Surrogate-model predictions

[ML-estimated r²SCAN+rVV10] Sn(100) [I4₁/amd] deposited on CdSe(100) [F4̄3m] (remark: this method failed a lab check: work of separation): interfacial work of separation = 0.57 J/m^2
[ML-estimated r²SCAN+rVV10] Ti₃Al(0001) [P6₃/mmc] deposited on YSe(100) [Fm3̄m]: interfacial work of separation = 1.9 J/m^2
[ML-estimated r²SCAN+rVV10] Cu(100) [Fm3̄m] deposited on RbAlF₄(100) [P4/mbm] (remark: this method failed a lab check: work of separation): interfacial work of separation = 0.36 J/m^2
[ML-estimated r²SCAN+rVV10] Sn(101) [I4₁/amd] deposited on Hf(0001) [P6₃/mmc]: interfacial work of separation = 2.98 J/m^2
[ML-estimated r²SCAN+rVV10] Fm-3m LaMg3(100) on R-3c NaNO3(10-11) (remark: this method failed a lab check: work of separation): interfacial work of separation = 0.85 J/m^2
[ML-estimated r²SCAN+rVV10] AuZn(110) [Pm3̄m] deposited on NbSe₂(0001) [P6₃/mmc]: interfacial work of separation = 0.83 J/m^2
[ML-estimated r²SCAN+rVV10] Bi(0001) [R3̄m] deposited on TlF₃(101) [Pnma] (remark: this method failed a lab check: work of separation): interfacial work of separation = 1.27 J/m^2
[ML-estimated r²SCAN+rVV10] Ti₂AlC(0001) [P6₃/mmc] deposited on CaMg₂N₂(0001) [P3̄m1] (remark: this method failed a lab check: work of separation): interfacial work of separation = 1.32 J/m^2
[ML-estimated r²SCAN+rVV10] TiO₂(001) (brookite type) with a Tl(0001) overlayer (remark: this method failed a lab check: a work of adhesion's change between two substrates): interfacial work of separation = 0.5 J/m^2
[ML-estimated r²SCAN+rVV10] MgTe(101̄0) [P6₃mc] deposited on MgBr₂(0001) [P3̄m1]: interfacial work of separation = 0.14 J/m^2
[ML-estimated r²SCAN+rVV10] P63/mmc Tl(10-10) on R-3m LiCoO2(10-14) (remark: this method failed a lab check: work of separation): interfacial work of separation = 0.76 J/m^2
[ML-estimated r²SCAN+rVV10] ZrSiSe(001) [P4/nmm] deposited on InSe(0001) [R3m] (remark: this method failed a lab check: work of separation): interfacial work of separation = 0.25 J/m^2
[ML-estimated r²SCAN+rVV10] Ti(101̄1) [P6₃/mmc] deposited on LuRh₂(110) [Fd3̄m]: interfacial work of separation = 5.01 J/m^2
[ML-estimated r²SCAN+rVV10] Ti(0001) [P6₃/mmc] deposited on RuSi(100) [P2₁3] (remark: this method failed a lab check: work of separation): interfacial work of separation = 4.87 J/m^2
[ML-estimated r²SCAN+rVV10] Zr₃AlN(021) [Cmcm] deposited on HoN(100) [Fm3̄m] (remark: this method failed a lab check: work of separation): interfacial work of separation = 2.52 J/m^2
[ML-estimated r²SCAN+rVV10] Cmcm BaPd(111) on C2/m Ni3Sn4(100): interfacial work of separation = 2.09 J/m^2
[ML-estimated r²SCAN+rVV10] Co(100) [Fm3̄m] deposited on RbErS₂(101̄1) [R3̄m] (remark: this method failed a lab check: work of separation): interfacial work of separation = 1.05 J/m^2
[ML-estimated r²SCAN+rVV10] Ag(111) [Fm3̄m] deposited on Pd₃P₂S₈(0001) [P3̄m1] (remark: this method failed a lab check: work of separation): interfacial work of separation = 0.34 J/m^2
[ML-estimated r²SCAN+rVV10] V-terminated aluminium diboride-type VB₂(0001) with a Zr(0001) overlayer (remark: this method has passed no lab check, and failed one on pairs that react): interfacial work of separation = 4.37 J/m^2
[ML-estimated r²SCAN+rVV10] YB₁₂(110) [Fm3̄m] deposited on SnSe(100) [Pnma] (remark: this method failed a lab check: work of separation): interfacial work of separation = 1.12 J/m^2
[ML-estimated r²SCAN+rVV10] Fm-3m HfO2(111) on Fm-3m KCl(110): interfacial work of separation = 0.48 J/m^2
[ML-estimated r²SCAN+rVV10] Fm-3m TiN(100) on Fd-3m LaRu2(110): interfacial work of separation = 2.75 J/m^2
[ML-estimated r²SCAN+rVV10] RbAu(100) [Pm3̄m] deposited on ZrO₂(001) [P4₂/nmc]: interfacial work of separation = 0.43 J/m^2
[ML-estimated r²SCAN+rVV10] P-4m2 InGaP2(112) [zincblende (110)] on P63/m PrBr3(10-11): interfacial work of separation = 0.35 J/m^2